V₃Mg₈YbO₁₂ (space group P3̄m1) by ML-r²SCAN+U shifted to the HSE06 gap → V-number 15.4
Mg₂Rb₂SeO₆ (space group C2/m) by ML-r²SCAN shifted to the HSE06 gap → V-number 46.0
RbHCl (space group C2/m) by ML-r²SCAN+rVV10 shifted to the HSE06 gap → V-number 50.7
KRbI₃ (space group P1̄) by ML-r²SCAN+rVV10 shifted to the HSE06 gap → V-number 6.02